Machine-learning estimates, not calculations

Compound; Space group; Case; Theory; Remark; Result
zinc(II) oxide; -; N diffusing interstitially, 1- charge state; ML-estimated DFT (r2SCAN); -; migration barrier 1.56 eV
germanium; -; Ta diffusing interstitially, neutral charge state; surrogate hybrid DFT (HSE06); -; migration barrier 1.89 eV
theta-Al2O3; C2/m; Nb on Al's site next to a vacancy of O; ML-predicted hybrid DFT (HSE06); shallow levels aren't counted; (0/-) defect level above the top of the valence band 5.77 eV
hexagonal lanthanum(III) oxide; P-3m1; Pd diffusing interstitially, 2+ charge state; estimated hybrid DFT (HSE06); -; migration barrier 1.12 eV
3C-carborundum; F-43m, cubic; vacancy-assisted diffusion of substitutional manganese on carbon sites, neutral; surrogate hybrid DFT (HSE06); -; migration barrier 4.94 eV
gallium(III) nitride; -; N vacancy next to substitutional Mg on the Ga site; ML-hybrid DFT (HSE06); -; pairing energy (neutral defects, energy cost of separating the pair) 3.9 eV
baddeleyite-type hafnium dioxide; -; native O interstitial next to an interstitial Cu atom; ML-predicted hybrid DFT (HSE06); -; pairing energy (Cu_i (q = +2) + O_i (q = -2) → (Cu_i–O_i) (q = 0), energy cost of separating the pair) 1.48 eV
bixbyite indium sesquioxide; -; substitutional Zr on the In site next to substitutional Ca on the In site; ML-estimated hybrid DFT (HSE06); -; pairing energy (Ca_In (q = 0) + Zr_In (q = +1) → (Ca_In–Zr_In) (q = +1), energy cost of separating the pair) 0.25 eV
beta-silicon nitride; -; substitutional Y on the Si site next to substitutional Al on the Si site; surrogate hybrid DFT (HSE06); shallow levels aren't counted; (-/2-) defect level below the bottom of the conduction band 4 eV
monoclinic zirconium oxide; -; substitutional Ta on the Zr site next to substitutional Sr on the Zr site; ML-hybrid DFT (HSE06); shallow levels aren't counted; (2+/+) defect level above the top of the valence band 0.43 eV
silicon; -; Cr diffusing interstitially, 1+ charge state; ML-DFT (r2SCAN); -; migration barrier 0.79 eV
HZO; Pc; interstitial H atom next to substitutional Be on the Zr site, ordered arrangement of the alloy atoms; estimated hybrid DFT (HSE06); shallow levels aren't counted; (-/3-) defect level above the top of the valence band 4.6 eV
zinc-blende ZnS; -; interstitial H atom next to substitutional Mg on the Zn site; ML-predicted hybrid DFT (HSE06); -; pairing energy (Mg_Zn (q = 0) + H_i (q = +1) → (Mg_Zn–H_i) (q = +1), energy cost of separating the pair) 0.18 eV
α-quartz silicon dioxide; P3221; Si vacancy next to substitutional Zn on the Si site; ML-predicted hybrid DFT (HSE06); shallow levels aren't counted; (2-/4-) defect level above the top of the valence band 5.7 eV
indium(III) phosphide; -; interstitial Co atom next to substitutional Sc on the In site; ML-estimated hybrid DFT (HSE06); -; pairing energy (Sc_In (q = 0) + Co_i (q = +2) → (Sc_In–Co_i) (q = +2), energy cost of separating the pair) 0.14 eV
aluminum nitride; -; interstitial Li atom next to an interstitial Fe atom; estimated hybrid DFT (HSE06); -; pairing energy (Fe_i (q = 0) + Li_i (q = -1) → (Fe_i–Li_i) (q = -1), energy cost of separating the pair) 0.85 eV